A fitted model's guesses (not first-principles results)

ML-r2SCAN run on non-crystalline W21Te67Se12 (remark: a learned potential made the glass) finished: static dielectric constant ε_0 = 21.2
ML-r2SCAN run on non-crystalline 34.2Al2O3·37.6WO3·21.5PbO·6.7TiO2 (remark: a learned potential made the glass) finished: static dielectric constant ε_0 = 10.6
ML-r2SCAN run on non-crystalline 54.8B2O3·28.6MgO·12.7SiO2·4P2O5 (remark: a learned potential made the glass) finished: static dielectric constant ε_0 = 4.58
ML-r2SCAN run on non-crystalline 52.7Al2O3·47.3PbO (remark: a learned potential made the glass) finished: static dielectric constant ε_0 = 12.1
ML-r2SCAN run on non-crystalline Ge46Te18Se36 (remark: a learned potential made the glass) finished: static dielectric constant ε_0 = 22.6
ML-r2SCAN run on amorphous Hf45Al31Nb18Ti6 oxide (remark: a learned potential made the glass) finished: static dielectric constant ε_0 = 17.0
ML-r2SCAN run on amorphous B51Si34Y15 oxide (remark: a learned potential made the glass) finished: static dielectric constant ε_0 = 5.66
ML-r2SCAN run on non-crystalline 42.3SnO2·14.3Ga2O3·24GeO2·19.4ZnO (remark: a learned potential made the glass) finished: static dielectric constant ε_0 = 12.5
ML-r2SCAN run on non-crystalline As12Se54S34 (remark: a learned potential made the glass) finished: static dielectric constant ε_0 = 7.26
ML-r2SCAN run on non-crystalline Si0.77La0.14Al0.09O0.79N0.73 (remark: a learned potential made the glass) finished: static dielectric constant ε_0 = 9.7
ML-r2SCAN run on non-crystalline 68.8ZnO·7.5In2O3·12.9SnO2·10.8GeO2 (remark: a learned potential made the glass) finished: static dielectric constant ε_0 = 13.5
ML-r2SCAN run on amorphous Ti69Ni31 oxide (remark: a learned potential made the glass) finished: static dielectric constant ε_0 = 26.5
ML-r2SCAN run on amorphous Si57La37Y6 oxynitride with 63% N (remark: a learned potential made the glass) finished: static dielectric constant ε_0 = 16.9
ML-r2SCAN run on non-crystalline P46Te54 (remark: a learned potential made the glass) finished: static dielectric constant ε_0 = 26.7
ML-r2SCAN run on amorphous B44S56 (remark: a learned potential made the glass) finished: static dielectric constant ε_0 = 6.66
ML-r2SCAN run on amorphous N59Nb41 oxide (remark: a learned potential made the glass) finished: static dielectric constant ε_0 = 15.9
ML-r2SCAN run on non-crystalline 69.5In2O3·14.3B2O3·6.7Ga2O3·9.5ZnO (remark: a learned potential made the glass) finished: static dielectric constant ε_0 = 14.5
ML-r2SCAN run on non-crystalline Si0.52Sr0.48O0.579N0.627 (remark: a learned potential made the glass) finished: static dielectric constant ε_0 = 11.6
ML-r2SCAN run on amorphous Ta47B27Bi26 oxide (remark: a learned potential made the glass) finished: static dielectric constant ε_0 = 17.6
ML-r2SCAN run on non-crystalline Si9Sb17Te30S44 (remark: a learned potential made the glass) finished: static dielectric constant ε_0 = 19.9
ML-r2SCAN run on amorphous B44La21Hf20Al15 oxide (remark: a learned potential made the glass) finished: static dielectric constant ε_0 = 11.9
ML-r2SCAN run on amorphous Hf94Te4Ge2 oxide (remark: a learned potential made the glass) finished: static dielectric constant ε_0 = 18.9
ML-r2SCAN run on amorphous B33N45H22 at 2.411 g/cm³ (remark: a learned potential made the glass) finished: static dielectric constant ε_0 = 6.23
ML-r2SCAN run on amorphous Mo75Hf25 oxide (remark: a learned potential made the glass) finished: static dielectric constant ε_0 = 12.5
ML-r2SCAN run on non-crystalline Ge41Sb56S3 (remark: a learned potential made the glass) finished: static dielectric constant ε_0 = 34.0
ML-r2SCAN run on non-crystalline 73.4ZrO2·21.5P2O5·5.1Y2O3 (remark: a learned potential made the glass) finished: static dielectric constant ε_0 = 14.1
ML-r2SCAN run on amorphous Ge32Se62Te6 (remark: a learned potential made the glass) finished: static dielectric constant ε_0 = 9.0
ML-r2SCAN run on non-crystalline Ge25Si35Te40 (remark: a learned potential made the glass) finished: static dielectric constant ε_0 = 17.2
ML-r2SCAN run on non-crystalline Ge42As22Se36 (remark: a learned potential made the glass) finished: static dielectric constant ε_0 = 18.5
ML-r2SCAN run on non-crystalline Mo7B80N6H7 (2.025 g/cc) (remark: a learned potential made the glass) finished: static dielectric constant ε_0 = 14.3
ML-r2SCAN run on amorphous B46Cu38Zr16 oxide (remark: a learned potential made the glass) finished: static dielectric constant ε_0 = 9.8
ML-r2SCAN run on non-crystalline Hf0.5Sc0.33B0.11Si0.06O0.712N0.712 (remark: a learned potential made the glass) finished: static dielectric constant ε_0 = 21.5